Formula	Space group	Case	Functional	Remark	Result
Mg3Sc2TiSe3O5	P1	-	ML-HSE	-	ε_inf 5.52
ML antimonene supported on NiAl(110)	-	-	ML-r²SCAN+rVV10 with HSE06 band edges	this method failed a lab check	barrier height ΦBn 0.67 eV
AlCrF6In	P312	-	ML-r²SCAN+U	-	hole effective mass 14.2 m_0
SrBiSbO6	C2/c	Sb on Sr's site	ML-HSE	further charges may be stable	(+/0) thermodynamic transition level above the valence band edge 2.87 eV
FrGaSe2	I-42d	(211) surface	ML-r²SCAN+rVV10	-	surface energy 0.43 J/m2
AlMgS5ScZn(100) slab	P2_1/m	-	ML-r²SCAN+rVV10	-	surface energy 0.52 J/m2
ZrPt3–InP(110) interface	-	-	ML-r²SCAN with HSE06 band edges	this method failed a lab check	barrier height ΦBn 0.33 eV
Ti	Fm-3m	dilute Sn solute	ML-r²SCAN	-	dissolution energy from the elemental solute -1.28 eV
AuCo2Ni8	Imm2	-	ML-r²SCAN	-	formation energy 0.06 eV per atom
ordered In0.5Ga1.5O3	Cm	-	ML-r²SCAN	-	r2SCAN electronic dielectric constant 3.93
CdRh2O4	Pnma	-	ML-r²SCAN, quasi-harmonic to first order	-	mean linear thermal expansion coefficient at room temperature from r2SCAN 7.3 10⁻⁶/K
a-SiO2/a-HfO2 interface with Be–Rb oxide interlayer (cation ratio 75:25)	-	-	ML-r²SCAN	a learned potential made the glass; this method failed a lab check; the HfO2 is largely crystalline	Vt shift -0.564 V
ML InSe supported on Tl(10-10)	-	-	ML-r²SCAN+rVV10	-	unrelaxed work of separation W_sep 0.36 J/m2
BaCaGaGe(013) slab	Amm2	-	ML-r²SCAN	-	surface energy 0.61 J/m2
Sr4Hf3O10	I4/mmm	(001) surface	ML-r²SCAN	-	VBM depth below vacuum 4.52 eV
KNaAmNbO5	P4/nmm	(100) surface	ML-r²SCAN+rVV10	-	surface energy 0.89 J/m2
Hg4S2SeTe(001) slab	I-42m	-	ML-r²SCAN+rVV10	-	surface energy 0.24 J/m2
CoNi7	I4/mmm	-	ML-GGA-PBEsol	-	ρ(300 K) 2.14 uOhm cm
cubic Mo3Si(111) on tetragonal MgF2(110)	-	-	ML-r²SCAN+rVV10 with HSE06 band edges	this method failed a lab check	barrier height ΦBn 2.23 eV
non-crystalline 83ZnO-17SiO2 (mol%)	-	-	ML-r²SCAN+rVV10	a learned potential made the glass	energy of formation from the elements -1.88 eV per atom
Np2O2Se(01-11) slab	P-3m1	-	ML-r²SCAN	-	VBM depth below vacuum 3.04 eV
Mn2O5Sn(210) slab	Pnma	-	ML-r²SCAN	-	VBM depth below vacuum 5.95 eV
DyFe2Ta2	I4/mmm	-	ML-r²SCAN	4f levels left out	predicted E_gap 0.00 eV
non-crystalline Ta0.78Si0.22O1.984N0.271	-	-	ML-r²SCAN with HSE06's shift	a learned potential made the glass; this method failed a lab check	predicted Tauc band gap 4.09 eV
ClF8ITl2	P2	-	ML-r²SCAN	-	electron band mass 2.8 m_0
KGe6N4	P1	neutral N vacancy, N-rich	ML-r²SCAN	-	E_f 1.94 eV
non-crystalline Zr0.68B0.32O1.271N0.38	-	-	ML-r²SCAN+rVV10	a learned potential made the glass	energy of formation from the elements -2.85 eV per atom
non-crystalline 47SrO-44SiO2-9TiO2 (mol%)	-	-	ML-HSE	a learned potential made the glass	predicted E_gap (incl. tail states) 4.88 eV
interface between largely disordered NiTa and a-HfO2, with 2 interfacial O atoms per nm²	-	-	ML-r²SCAN	a learned potential made the glass; this method failed a lab check	effective gate work function φm,eff 4.03 eV
Ba3Hg2As4	C2/m	(10-1) surface	ML-r²SCAN+rVV10	-	electron work function 3.50 eV
LaPt2–AlP(001) interface	-	-	ML-r²SCAN with HSE06 band edges	this method failed a lab check	barrier height ΦBn 0.56 eV
Al2BBa2FeHO16Si4	P-1	-	ML-r²SCAN+U	-	B0 94 GPa